# Surrogate-model predictions for materials that may not exist (not calculations)

Calculations on palladium on the zinc site (Pd_Zn) in mercury zinc sulfide HgZn₂S₃ (Fdd2) with ML-r²SCAN with HSE06 band edges (remark: further charges may be stable) yield a (0/1−) thermodynamic transition level above the valence band edge of 1.51 eV.